Machine-learning estimates, not calculations

P42/nmc HfO2(100) on I41/amd SrCu2O2(100) by ML-r2SCAN+rVV10 => work of separation 1.26 J/m²
Pnma Sb2Se3(100) on Fm-3m RbBr(110) by ML-r2SCAN+rVV10 => work of separation 0.17 J/m²
cubic CsAu(110)/tetragonal Pr₂O₂Te(103) by ML-r2SCAN+rVV10 => work of separation 0.53 J/m²
cubic LaH₂(111)/hexagonal CdS(10-10) by ML-r2SCAN+rVV10 (remark: this method failed a lab check: work of separation) => work of separation 1.29 J/m²
orthorhombic BaPdS₂(110)/rhombohedral MgPSe₃(0001) by ML-r2SCAN+rVV10 => work of separation 0.34 J/m²
tetragonal MgH₂(110)/chalcopyrite CuAlTe₂(001) by ML-r2SCAN+rVV10 => work of separation 0.64 J/m²
bcc W(100)/cubic RuAl(100) by ML-r2SCAN+rVV10 => work of separation 6.15 J/m²
bcc V(100)/cubic ScSb(100) by ML-r2SCAN+rVV10 => work of separation 3 J/m²
Fe(110) in contact with SrO(001) (rock salt structure) by ML-r2SCAN+rVV10 (remark: this method failed a lab check: a work of adhesion's change between two substrates) => work of separation 1.15 J/m²
Pnma PdSi(111) on Pmn21 WTe2(001) by ML-r2SCAN+rVV10 => work of separation 0.98 J/m²
Pb(111) in contact with TaN(001) (rock salt structure) by ML-r2SCAN+rVV10 (remark: this method has passed no lab check, and failed one on pairs that react) => work of separation 1.17 J/m²
C40 NbGe₂(10-10)/tetragonal LaOF(101) by ML-r2SCAN+rVV10 (remark: this method failed a lab check: work of separation) => work of separation 0.83 J/m²
cubic SrPd₂(100)/hexagonal Ti₂AlC(0001) by ML-r2SCAN+rVV10 => work of separation 3.25 J/m²
Ce(001) in contact with Y₂Si₂O₇(111) (thortveitite structure) by ML-r2SCAN+rVV10 (remark: this method failed a lab check: a work of adhesion's change between two substrates) => work of separation 1.39 J/m²
Fm-3m Al(110) on P4/mmm Sr2Nb5O9(001) by ML-r2SCAN+rVV10 => work of separation 1.55 J/m²
Na(110) in contact with Si₃N₄(10−10) (β-silicon nitride structure) by ML-r2SCAN+rVV10 (remark: this method failed its lab check) => work of separation 1.21 J/m²
Sb(0001) in contact with TiAl-terminated Ti₃AlN(001) (antiperovskite structure) by ML-r2SCAN+rVV10 (remark: this method has passed no lab check, and failed one on pairs that react) => work of separation 1.64 J/m²
α-Ga(001)/hexagonal SrAgP(0001) by ML-r2SCAN+rVV10 (remark: this method failed a lab check: work of separation) => work of separation 1.29 J/m²
trigonal NiTe₂(0001)/monoclinic PbTi₃O₇(001) by ML-r2SCAN+rVV10 (remark: this method failed a lab check: work of separation) => work of separation 0.46 J/m²
orthorhombic ScSi(010)/orthorhombic SrSn(010) by ML-r2SCAN+rVV10 => work of separation 0.92 J/m²
hexagonal BaAg₅(10-10)/rutile CoF₂(101) by ML-r2SCAN+rVV10 (remark: this method failed a lab check: work of separation) => work of separation 1.15 J/m²
cubic Nb₃Pt(110)/1:2 ordered perovskite Ba₃MgNb₂O₉(11-20) by ML-r2SCAN+rVV10 (remark: this method failed a lab check: work of separation) => work of separation 2.49 J/m²
tetragonal TaMoN(001)/pyrochlore Gd₂Ti₂O₇(100) by ML-r2SCAN+rVV10 (remark: this method failed a lab check: work of separation) => work of separation 1.6 J/m²
Pmn21 WTe2(001) on Pm-3m YZn(100) by ML-r2SCAN+rVV10 => work of separation 1.58 J/m²
Pnma Ni2Si(001) on Fm-3m RbBr(100) by ML-r2SCAN+rVV10 (remark: this method failed a lab check: work of separation) => work of separation 0.63 J/m²
rutile RuO₂(110)/hexagonal BaAgP(10-10) by ML-r2SCAN+rVV10 (remark: this method failed a lab check: work of separation) => work of separation 1.21 J/m²
cubic Fe(110)/fcc Au(111) by ML-r2SCAN+rVV10 => work of separation 3.32 J/m²
Al(001) in contact with MoB(112) (α-MoB structure) by ML-r2SCAN+rVV10 (remark: this method has passed no lab check, and failed one on pairs that react) => work of separation 3.15 J/m²
CsCl-type TmTl(110)/cubic BeS(110) by ML-r2SCAN+rVV10 (remark: this method failed a lab check: work of separation) => work of separation 0.94 J/m²
Im-3m Na(110) on Fddd TiSi2(111) by ML-r2SCAN+rVV10 => work of separation 1.17 J/m²
C15 YRh₂(110)/rock-salt ThP(100) by ML-r2SCAN+rVV10 => work of separation 2.83 J/m²
I-42d ZnSnSb2(101) on I-42d CuAlS2(101) by ML-r2SCAN+rVV10 => work of separation 0.59 J/m²